Compound & Space group & Theory & m$_{e}$* [mₑ] \\
\hline
CeMoF$_{6}$ & P2$_{1}$, No. 4 & ML-r2SCAN+U & 39 \\
Rb$_{2}$NaCu$_{2}$F$_{7}$ & I4/mmm, No. 139 & ML-r2SCAN+U & 1.83 \\
Sr$_{3}$As$_{14}$ & I4$_{1}$22, No. 98 & ML-r2SCAN+rVV10 & 0.61 \\
HgF$_{3}$ & C2/c, No. 15 & ML-r2SCAN+U & 3.2 \\
Sr$_{2}$Zn(OH)$_{6}$ (strontium hexahydroxozincate) & P2$_{1}$/c, No. 14 & ML-r²SCAN & 0.43 \\
K$_{2}$Se$_{2}$O$_{5}$ & P2$_{1}$2$_{1}$2, No. 18 & ML-r²SCAN & 2.35 \\
NdAlV$_{2}$O$_{8}$ & I-4m2, No. 119 & ML-r²SCAN & 1.41 \\
NaAgAs$_{2}$S$_{4}$ & P1, No. 1 & ML-r²SCAN & 0.65 \\
SrCd$_{3}$I$_{4}$Br$_{4}$ & P4$_{2}$/mnm, No. 136 & ML-r2SCAN+rVV10 & 0.34 \\
C$_{13}$H$_{19}$N$_{3}$S$_{2}$ & P-1, No. 2 & ML-r2SCAN+rVV10 & 4.9 \\
Cu$_{2}$MgGeSe$_{2}$S$_{2}$ & Fmm2, No. 42 & ML-r²SCAN & 0.184 \\
EuMg$_{10}$VS$_{12}$ & P4, No. 75 & ML-r2SCAN+U & 1.24 \\
LaAlSe$_{3}$ & P2$_{1}$/c, No. 14 & ML-r²SCAN & 1.65 \\
CuTiPS$_{5}$ & P-1, No. 2 & ML-r2SCAN+rVV10 & 1.85 \\
C$_{12}$H$_{10}$Ho$_{2}$O$_{16}$ & P-1, No. 2 & ML-r2SCAN+rVV10 & 4.9 \\
C$_{15}$H$_{17}$NO$_{2}$S & P-1, No. 2 & ML-r2SCAN+rVV10 & 6.8 \\
RbPbS$_{4}$ & P2$_{1}$/c, No. 14 & ML-r2SCAN+rVV10 & 0.98 \\
CaAl$_{3}$(NO$_{2}$)F$_{12}$ & R-3m, No. 166 & ML-r2SCAN+rVV10 & 16.4 \\
La$_{3}$TeO$_{6}$(BO$_{3}$) & P6$_{3}$, No. 173 & ML-r²SCAN & 1.35 \\
Hf$_{2}$ON$_{2}$ & I4/mmm, No. 139 & ML-r²SCAN & 0.40 \\
Mg10Cd2Hg3I12Br18 & P21/c & ML-r2SCAN+rVV10 & 0.52 \\
Fe8Sb8Ir7PtO48 & P21212 & ML-r2SCAN+U & 5.5 \\
RaSrCu$_{2}$O$_{4}$ & P-1, No. 2 & ML-r²SCAN & 2.41 \\
CaAgTeCl & P4/nmm & ML-r²SCAN & 0.30 \\